# Approximate values from a learned model for materials that may not exist

Calculations on Li2CoMo8RhO16 [P-42m] with ML-DFT-r2SCAN yield a bulk modulus B of 162 GPa.
Calculations on NaCu3Pd2O6 [Pmna] with ML-DFT-r2SCAN yield a bulk modulus B of 137 GPa.
Calculations on orthorhombic BiNi2O4 [Pmma] with ML-DFT-r2SCAN yield a bulk modulus B of 139 GPa.
With ML-DFT-r2SCAN, we obtain for Rb2CaB18 [P4/mmm] a bulk modulus B of 140 GPa.
With ML-DFT-PBEsol, we obtain for cubic BiCu2Pd [Fm-3m] a bulk modulus B of 124 GPa.
With ML-DFT-r2SCAN, we obtain for NiZnP [Pnma] a bulk modulus B of 137 GPa.
Calculations on monoclinic Bi6Cd4Zn2Ba6Se3 [C2/m] with ML-DFT-r2SCAN yield a bulk modulus B of 36.4 GPa.
With ML-DFT-r2SCAN, we obtain for cubic BiWNb6 [F4132] a bulk modulus B of 184 GPa.
With ML-DFT-r2SCAN, we obtain for CrCu4In3 [R-3m] a bulk modulus B of 104 GPa.
With ML-r2SCAN+U, we obtain for rhombohedral Pt3Cu2Zn3HfO11 [R32] a bulk modulus B of 176 GPa.
With ML-r2SCAN+U, we obtain for Cs3RbOs2O8 [Cmmm] a bulk modulus B of 26.1 GPa.
Calculations on cubic GaMg2La [F-43m] with ML-DFT-r2SCAN yield a bulk modulus B of 47.9 GPa.